Approximate values: calculated results with some random noise added.

Within the approximate r²SCAN approximation, the energy relative to the main interface site (in place of Si, in the first atomic layer of Si) for N in place of Ge or Si at the interface of Si0.5Ge0.5 on Si(110) (1.19×10¹⁴ per cm²) (remark: another sort of site lies lower; the alloy is an ordered stand-in) takes the value 0.0 eV.
In the case of the InAlN (In fraction 0.125)–AlGaN (Al fraction 0.25) heterointerface (substrate: GaN(0001)) (remark: this method failed a lab check: barrier for holes), the hole barrier from the first layer into the second from approximate HSE06 + SOC is -0.17 eV.
With approximate HSE, the binding energy (positive if they attract) (between neutral defects) for the Te_P–Te_P complex in 3C-gallium phosphide (remark: the host may rearrange around Te_P–Te_P(0)) is -0.19 eV.
For Be in place of Al or In at the interface of In0.5Al0.5As on InP(001) (1.43×10¹⁴ per cm²), the approximate HSE energy relative to the main interface site (in place of In, in the interior of InP) is about 0.18 eV.
Entry for a tungsten ditelluride/Mo0.5W0.5Te2 heterobilayer (remark: this method failed a lab check: barrier for holes): approximate r2SCAN+rVV10 with HSE06 band edges hole barrier from the lower sheet into the upper = about -0.04 eV.
Approximate HSE puts the binding energy (positive if they attract) (Fermi level at the conduction band's bottom) for the Al_Zn–Cl_S complex in sphalerite (zinc sulfide) (remark: the host may rearrange around Al_Zn–Cl_S(0)) at about 0.38 eV.
In approximate r2SCAN+rVV10 with HSE06 band edges, the valence offset (film less substrate) associated with ilmenite-type calcium stannate (0001)/hexagonal molybdenum disulfide (0001) is -0.5 eV.
[approximate r²SCAN] The vacancy formation energy for Si migration by the vacancy mechanism in Al (Fm-3m, fcc, on Al's site, paired with a vacancy of Al) is 1.07 eV.
Q: What is the approximate r²SCAN migration barrier (in all three dimensions) for chlorine hopping between interstitial positions in corundum alumina (singly negative) (remark: In r2SCAN a form with the displaced host atom further from the guest, or the host further rearranged, lies up to 0.2 eV below the lowest compact form; The r2SCAN search in 270 sites also met a path whose top is at only about 0.8 eV)? A: 1.0 eV.
Applied to Fdd2 Sr3As4(010) on Pnma MoO3(100), approximate r2SCAN+rVV10 with HSE06 band edges gives the conduction offset (film less substrate) as 0.7 eV.
Here the work of separation for P63/mmc NiSb(10-11) on P-4m2 InGaP2(001) [zincblende (100)] (remark: this method failed a lab check: work of separation) is given by approximate r2SCAN+rVV10 as 1.43 J/m².
Approximate HSE puts the migration barrier (in all three dimensions) for potassium hopping between interstitial positions in bixbyite scandium oxide (singly positive) at 1.9 eV.
Modelling L12 trinickel silicide (110) on top of cubic aluminum arsenide (110) (remark: this method failed a lab check: work of separation) with approximate r2SCAN+rVV10, one finds that the work of separation is about 2.8 J/m².
